Neural-network predictions (not calculations).

When Zr6CO2 (P-31m) is calculated with ML-r2SCAN, the bulk modulus B is 153 GPa. When Tl2MnF6 (P63) is calculated with ML-r²SCAN+U, the bulk modulus B is 26.5 GPa. When HfCu3Si2 (P3m1) is calculated with ML-r2SCAN, the bulk modulus B is 149 GPa. We ran ML-r2SCAN on NiMo2O7 (P-1) and found that its bulk modulus B is 81 GPa. We ran ML-r²SCAN+U on Zn3Mn3O8 (C2/m) and found that its bulk modulus B is 168 GPa. When La2AuS4 (P21/c) is calculated with ML-r2SCAN, the bulk modulus B is 60 GPa. We ran ML-r2SCAN on EuAg3O4 (Pm-3n) and found that its bulk modulus B is 137 GPa. When CaIrF6 (C2/m) is calculated with ML-r2SCAN, the bulk modulus B is 31.7 GPa.